Surrogate-model predictions

Formula; Method; Remark; Work of separation [J/m²]
LaTe (100)/BaPd (010) interface; ML-estimated r2SCAN+rVV10; -; 0.8
InP (100)/SrCl2 (111) interface; ML-estimated r2SCAN+rVV10; -; 0.3
AuSn (10-11)/hexagonal YSi2 (10-10) interface; ML-estimated r2SCAN+rVV10; -; 1.8
Co2FeAl (100)/PbF2 (110) interface; ML-estimated r2SCAN+rVV10; this method failed a lab check: work of separation; 1.3
PrScO3 (101)/GaP (100) interface; ML-estimated r2SCAN+rVV10; -; 1.7
Sc4C3 (100)/KCl (100) interface; ML-estimated r2SCAN+rVV10; -; 0.5
RuAl (100)/TaAs (001) interface; ML-estimated r2SCAN+rVV10; -; 5.8
Fd-3m LaRu2(111) on I4/mcm Co2B(110); ML-estimated r2SCAN+rVV10; -; 3.7